README: all listed values are machine-learned estimates of what the stated method would give and should not be cited as calculations or measurements. Some random noise has been added.

For the relaxed separation work of Mo(110)/Nb₂O₅(111) with an amount of O equivalent to 1/3 ML between film and substrate (remark: not checked against measurements), ML-r²SCAN yields 0.7 J/m².
Density functional theory with ML-r²SCAN+rVV10 puts the relaxed separation work (lower of the values for leaving the impurity on the film or on the substrate) for the Ta(110)/WSi₂(101) boundary decorated with 0.41 ML of O (remark: this method has passed no lab check, and failed one on pairs that react) at about 2.1 J/m².
Within the ML-r²SCAN+rVV10 approximation, the work of separation for CuZn(110) on Mg-ended KMgF₃(001) with 3.2 B atoms per square nanometre between them (remark: this method failed a lab check: a work of adhesion's change between two substrates) takes the value 0.47 J/m².
The entry for the vacancy–P complex (V_{Al}–P_{Al}) in rhombohedral perovskite LaAlO3 records the ML-HSE binding energy (positive if they attract) (between neutral defects) as about 6.39 eV.
The interface segregation energy (referenced to the dopant inside the semiconductor, negative if the best interface site attracts it) obtained with ML-r²SCAN for Bi occupying one Si site at the interface that Si(110) forms with HfW₂ (remark: an idealized interface) is -0.99 eV.
Our ML-r²SCAN+rVV10 estimate of the film-substrate work of separation (including relaxation, with the impurity remaining on the surface where it is more stable) for the Ir(111)/baddeleyite-structured ZrO₂(111) junction incorporating 1.0e15 Cl atoms per square centimetre (remark: this method failed a lab check: a work of adhesion's change between two substrates) is about 0.50 J/m².
ML-HSE predicts the total binding energy (energy released on assembling the neutral cluster from isolated neutral defects) for a vacant site bordered by one Sb and one As in substitutional positions in Si (silicon) to be about 3.27 eV.
